Formula  Space group  Case  Functional  Remark  Result
amorphous hafnium-boron-hydrogen (59 at.% Hf, 35 at.% B and 6 at.% H, 2.583 g/cc)  -  -  ML-r2SCAN+rVV10  a learned potential made the glass  formation energy E_f -0.17 eV/atom
β-Al0.25In0.5Ga1.25O3–β-Al1.5In0.5O3 heterointerface, coherently strained to (010)-oriented β-Al0.25In0.25Ga1.5O3  -  -  an ML model of a dielectric-dependent hybrid+SOC  this method failed a lab check  Ev(β-Al0.25In0.5Ga1.25O3) - Ev(β-Al1.5In0.5O3) 0.37 eV
CuBe  Fd-3m  -  ML-r2SCAN  -  bulk elastic modulus 153 GPa
In(101) on VC(110) (rock salt structure)  -  -  ML-r2SCAN+rVV10  this method failed a lab check  reversible work per unit area to separate the interface into two free surfaces 2.46 J m-2
PbTiO3–La0.5Y0.5ScO3 heterointerface, coherently strained to (001)-oriented YInO3  -  -  an ML model of a dielectric-dependent hybrid+SOC  this method failed a lab check  Ec(La0.5Y0.5ScO3) - Ec(PbTiO3) 2.82 eV
ordered Hf0.5Zr0.5Co2Si  P-1, #2  (001) slab  ML-r2SCAN  -  surface energy 2.30 J m-2
intermetallic U2Pt2Cd  P4/mbm, #127  neutral vacant uranium site (VU), U-rich conditions  ML-r2SCAN  -  ΔEf 2.48 eV
gadolinium iridium chloride (GdIrCl6)  C2, #5  -  ML-r2SCAN+rVV10  -  estimated band-gap energy 2.35 eV
CaSi2O5  Pbam, #55  (201) slab, from the bulk band edges  ML-r2SCAN  -  E_vac − E_VBM 7.16 eV
sodium oxide (Na2O2)  P63/mmc, #194  carbon at the oxygen position (CO)  ML-HSE06  further charges may be stable  charge-state transition level (1+/0) referenced to the VBM 1.24 eV
monolayer TiS3 on Re(10-10)  -  -  ML-r2SCAN+rVV10 with HSE06 band edges  this method failed a lab check  φBn 0.07 eV
intermetallic LaCu3  R-3m, #166  -  an ML model of the bands' velocities (r2SCAN, with PBEsol's spin-orbit correction)  -  unscreened plasma frequency ωp from the r²SCAN functional 3.54 eV
cesium rubidium cobalt hydride (Cs2RbCoH6)  P-3m1, #164  -  ML-r2SCAN  -  conduction-band effective mass 1.05 m₀
C3H2CuN7  P21/c  -  ML-r2SCAN+rVV10  -  effective hole mass 7.1 m₀
NiSi2 (111)/1L-PtTe2  -  -  ML-r2SCAN+rVV10 with HSE06 band edges  this method failed a lab check  φBn 0.81 eV
calcium lanthanum telluride (Ca4LaTe5)  I4/mmm, #139  -  ML-r2SCAN  -  formation energy from the elements -1.90 eV/atom
NiSi2 (110)/1L-HfS2  -  -  ML-r2SCAN+rVV10 with HSE06 band edges  this method failed a lab check  φBn 0.32 eV
rhombohedral HgIn₄P₄S  R3m, no. 160  Pr on the In site  ML-r2SCAN+rVV10 with HSE06 band edges  further charges may be stable; 4f levels left out  charge-state transition level (1+/0) referenced to the VBM 0.01 eV
cubic YPt3 (100) on tetragonal InGaP2 (100) [zincblende (110)]  -  -  ML-r2SCAN+rVV10 with HSE06 band edges  this method failed a lab check  φBn 0.90 eV
SrLi4ScAl3Pd3F24  R3m, #160  -  ML-r2SCAN  -  estimated band-gap energy 1.85 eV
Sc9CSe4O14  Imm2, #44  -  ML-r2SCAN+U  -  formation energy from the elements -3.05 eV/atom
ordered Mg0.5Hg0.5Te  I-42d, #122  tellurium on the mercury site (TeHg)  ML-r2SCAN+rVV10 with HSE06 band edges  further charges may be stable  charge-state transition level (1+/0) referenced to the VBM 0.51 eV
Cu2CdGeSe2S2  Cm, #8  arsenic at the sulfur position (AsS)  ML-HSE06  further charges may be stable  charge-state transition level (0/1-) referenced to the VBM 0.48 eV
FrRb3Na4Sb2Au6  Cmcm  (130) surface  ML-r2SCAN+rVV10  -  surface energy 0.42 J m-2